| Crystal | Theory | Remark | Electron barrier [eV] |
|---|---|---|---|
| AuCu<sub>3</sub>/BeTe(110) stack | ML-r²SCAN with HSE06 band edges | this method failed a lab check | 1.76 |